Estimated by a model fitted to DFT

With ML-estimated r²SCAN+rVV10, we obtain for HfIr3(100) [Pm-3m] on a CaCN2(01-12) [R-3m] substrate (remark: this method failed a lab check: work of separation) an ideal work of separation (W_sep) of 1.4 J/m^2.
Calculations on Ti2N(210) [P42/mnm] on a 6H SiC(0001)A substrate with ML-estimated r²SCAN+rVV10 (remark: this method failed a lab check: work of separation) yield an ideal work of separation (W_sep) of 4.1 J/m^2.
Calculations on NbRh3(111) [Pm-3m] on a CuBSe2(103) [I-42d] substrate with ML-estimated r²SCAN+rVV10 (remark: this method failed a lab check: work of separation) yield an ideal work of separation (W_sep) of 1.9 J/m^2.
Calculations on TiAl(110) [P4/mmm] on a K2O(111) [Fm-3m] substrate with ML-estimated r²SCAN+rVV10 (remark: this method failed a lab check: work of separation) yield an ideal work of separation (W_sep) of 0.5 J/m^2.
With ML-estimated r²SCAN+rVV10, we obtain for V2AlC(0001) [P63/mmc] on a Sn(101) [I41/amd] substrate an ideal work of separation (W_sep) of 3.3 J/m^2.
Calculations on Mo3Al2C(100) [P4132] on a TiSi2(010) [Cmcm] substrate with ML-estimated r²SCAN+rVV10 yield an ideal work of separation (W_sep) of 4.1 J/m^2.
Calculations on Nb3Sn(111) [Pm-3n] on a CaHCl(001) [P4/nmm] substrate with ML-estimated r²SCAN+rVV10 (remark: this method failed a lab check: work of separation) yield an ideal work of separation (W_sep) of 0.6 J/m^2.
With ML-estimated r²SCAN+rVV10, we obtain for VRh3(100) [Pm-3m] on a B6O(01-12) [R-3m] substrate (remark: this method failed a lab check: work of separation) an ideal work of separation (W_sep) of 4.3 J/m^2.
With ML-estimated r²SCAN+rVV10, we obtain for a Sb(0001) coating on NbB(111) (remark: this method has passed no lab check, and failed one on pairs that react) a separation work of 1.5 J/m^2.
Calculations on I4/mmm MoSi2(001) on Pnma BeAl2O4(010) with ML-estimated r²SCAN+rVV10 (remark: this method failed a lab check: work of separation) yield an ideal work of separation (W_sep) of 1.6 J/m^2.
With ML-estimated r²SCAN+rVV10, we obtain for ErMg(110) [Pm-3m] on an ErAs(100) [Fm-3m] substrate an ideal work of separation (W_sep) of 1.8 J/m^2.
With ML-estimated r²SCAN+rVV10, we obtain for CoSi2(111) [Fm-3m] on a Rb2Se(111) [Fm-3m] substrate (remark: this method failed a lab check: work of separation) an ideal work of separation (W_sep) of 0.5 J/m^2.